Estimated by a model fitted to DFT

Crystal; Method; Work of separation [J/m²]
hexagonal GaN(11-20)/CaHCl(001) interface; surrogate r2SCAN+rVV10; 0.9
P4mm PbTiO3(210) on P4/nmm SnO(001); surrogate r2SCAN+rVV10; 0.6